Machine-learning estimates, not calculations

wurtzite GaN, Cr–As defect pair (Cr<sub>i</sub>–As<sub>Ga</sub>); ML-estimated DFT-HSE06 (remark: shallow levels aren't counted); E(+3/+2) - E<sub>VBM</sub> 1.17 eV